Surrogate-model predictions

ML-r2SCAN+rVV10 run on rhombohedral PdCoO2(01-15) on an orthorhombic NiSi(011) substrate finished: work of separation = 3.3 J/m²
ML-r2SCAN+rVV10 run on monoclinic HfSe3(001) on a tetragonal CuAlS2(110) substrate finished: work of separation = 0.4 J/m²
ML-r2SCAN+rVV10 run on cubic TmMg(110) on a rutile RuO2(110) substrate finished: work of separation = 5.7 J/m²
ML-r2SCAN+rVV10 run on Fm-3m Rh(110) on P4/mbm Hf3Si2(100) finished: work of separation = 5.7 J/m²
ML-r2SCAN+rVV10 run on LaGaO3(120) (orthorhombic perovskite structure) covered by Ru(0001) (remark: this method failed a lab check: a work of adhesion's change between two substrates) finished: work of separation = 1.7 J/m²
ML-r2SCAN+rVV10 run on hexagonal Ti2InN(0001) on an orthorhombic Bi2GeO5(100) substrate (remark: this method failed a lab check: work of separation) finished: work of separation = 4.7 J/m²
ML-r2SCAN+rVV10 run on cubic ZrN(100) on a rhombohedral Bi2Te3(0001) substrate (remark: this method failed a lab check: work of separation) finished: work of separation = 0.9 J/m²
ML-r2SCAN+rVV10 run on orthorhombic Cu2SnTe3(010) on a hexagonal Hf(10-11) substrate finished: work of separation = 2.4 J/m²
ML-r2SCAN+rVV10 run on tetragonal Ti5Te4(110) on an orthorhombic PdSi(011) substrate finished: work of separation = 1.1 J/m²
ML-r2SCAN+rVV10 run on body-centered tetragonal In(001) on an orthorhombic Ag3Sn(001) substrate finished: work of separation = 1.2 J/m²
ML-r2SCAN+rVV10 run on D03 LaMg3(100) on a β-Mo2N(001) substrate finished: work of separation = 2.5 J/m²
ML-r2SCAN+rVV10 run on I4/mmm MoSi2(101) on P-3m1 Ti2O(0001) finished: work of separation = 4.5 J/m²
ML-r2SCAN+rVV10 run on TaSi2(0001) (C40 structure) covered by Hf(0001) (remark: this method has passed no lab check, and failed one on pairs that react) finished: work of separation = 4.5 J/m²
ML-r2SCAN+rVV10 run on trigonal Co2AlSi2(0001) on a L10 NbIr(110) substrate finished: work of separation = 4.2 J/m²
ML-r2SCAN+rVV10 run on rhombohedral IrF3(10-14) on a rhombohedral AlF3(10-14) substrate finished: work of separation = 2.9 J/m²
ML-r2SCAN+rVV10 run on hexagonal Ti2GaC(0001) on a L12 HfIr3(111) substrate finished: work of separation = 5.5 J/m²
ML-r2SCAN+rVV10 run on orthorhombic Ag2GeS3(110) on an orthorhombic Ba2ZnAs2(010) substrate finished: work of separation = 1.2 J/m²
ML-r2SCAN+rVV10 run on I4/m Zr5Te4(100) on Pm-3m Pd3Sn(110) finished: work of separation = 1.7 J/m²
ML-r2SCAN+rVV10 run on rhombohedral NaInS2(10-14) on a cubic RbBr(100) substrate finished: work of separation = 0.3 J/m²
ML-r2SCAN+rVV10 run on R-3m PtCoO2(0001) on P63/mmc Zr(0001) finished: work of separation = 7 J/m²
ML-r2SCAN+rVV10 run on cubic ZrMo2(111) on a C15 NdMg2(111) substrate finished: work of separation = 3.3 J/m²
ML-r2SCAN+rVV10 run on cubic Fe4N(110) on an orthorhombic V6Si5(011) substrate finished: work of separation = 3.6 J/m²
ML-r2SCAN+rVV10 run on OsB2(210) (ruthenium diboride structure) covered by Ni(111) (remark: this method has passed no lab check, and failed one on pairs that react) finished: work of separation = 3.8 J/m²
ML-r2SCAN+rVV10 run on P21/c Co2Al9(101) on I-4 Zr3Te(101) finished: work of separation = 2.7 J/m²